Within ML-r2SCAN, Sr<sub>4</sub>SnSbO (space group #63) is found to have an estimated bandgap of 0.00 eV.
Within ML-r2SCAN, Ba<sub>2</sub>CdHg<sub>3</sub>GeO<sub>7</sub> (space group #31) is found to have a total (electronic + ionic) dielectric constant of 12.0.
amorphous As11Ge14S75 was studied in ML-r²SCAN+D3 (remark: a learned potential made the glass), where its form. energy equals -0.11 eV per atom.
Within ML-r2SCAN, the Ge_Th + Th_Ge antisite pair in Y<sub>3</sub>ThGe<sub>3</sub> (space group #161) (charge: 0) is found to have an energy cost of swapping two nearby atoms of 4.56 eV.